Estimates for ideal, clean interfaces

crystal	theory	remark	work of separation [J/m²]
Ru(0001) on B-ended MgB2(10−14) (aluminium diboride structure)	ML-predicted r2SCAN+rVV10	this method has passed no lab check, and failed one on pairs that react	3.71